Rough figures, taken from calculations and perturbed at random

According to approximate HSE06, a complex of a V_Si vacancy and a vacant Si site in diamond cubic Si has a binding energy (positive if they attract) (v_Si(0) + v_Si(+1) → v_Si–v_Si(+1)) of 2.19 eV.
At the approximate HSE06 level, Zn replacing a Ga atom paired with Zn replacing a Ga atom in beta-Ga2O3 (space group C2/m) shows a fixed-charge binding energy for Zn_Ga(0) + Zn_Ga(0) → Zn_Ga–Zn_Ga(0) of 0.57 eV.
At the approximate HSE06 level, a nearest-neighbor pair of Ti at a Hf site and F substituting for O in hafnon, HfSiO4 shows a fixed-charge binding energy (q = +1) of 0.59 eV.
At the approximate HSE06 level, F on O's site next to a vacancy of O in α-Al2O3 (space group R-3c) shows a thermodynamic charge transition level (+2/+1) from the valence band of 3.81 eV.
At the approximate HSE06 level, a N atom occupying an O site paired with Sr in place of one Hf atom in polar orthorhombic HfO2 shows a binding energy of the neutral pair of 1.96 eV.
At the approximate r2SCAN level, P migration by the vacancy mechanism in Si3N4 (space group P63/m) (β-phase, on N's site, paired with a vacancy of N, charge +1) (remark: At the highest saddle the closed shell isn't the lowest electronic state) shows an activation energy for migration (along [0 0 1]) of 4.62 eV.
According to approximate HSE06, the nearest-neighbour pair of Sc substituting for Si and an interstitial F atom in 4H-SiC has a binding energy (positive if they attract) (between neutral defects) of 3.37 eV.
According to approximate HSE06, substitutional Ca on the Al sublattice beside C substituting for N in wurtzite AlN has a charge transition level (0/-1) below the conduction band minimum of 4.29 eV.
According to approximate HSE06, C occupying one As site as a nearest neighbour of the V_As defect in zinc-blende GaAs has a depth of the 0/-2 level below the CBM of 0.31 eV.
At the approximate r2SCAN level, Ar atom at an interstitial site in the 0 charge state in ZrSiO4 (zircon-type) (remark: In r2SCAN a form with the displaced host atom further from the guest, or the host further rearranged, lies up to 0.2 eV below the lowest compact form) shows a long-range migration barrier (along [0 0 1]) of 0.38 eV.
At the approximate HSE06 level, a H interstitial next to an extra, interstitial H atom in antiferrodistortive SrTiO3 (remark: sensitive to the host's soft mode; the perfect host can distort, which the reference lacks; at or just beyond a band edge in HSE06) shows a thermodynamic charge transition level (+2/0) from the valence band of 3.42 eV.
According to approximate HSE06, one O atom in place of a host P atom immediately neighbouring the O-on-P substitution in cubic GaP has a binding energy of the complex formed via O_P(+1) + O_P(+1) → O_P–O_P(+2) of -0.13 eV.